# Learned estimates of DFT results for known or invented materials (not calculations)

ML-r²SCAN predicts that Sr₂NiF₆ (P-3) has an effective hole mass along the crystallographic c axis of 16.8 m_e.
ML-r²SCAN gives MgSr₂ZnTe₄ (Cmcm) an effective hole mass along the crystallographic c axis of 0.70 m_e.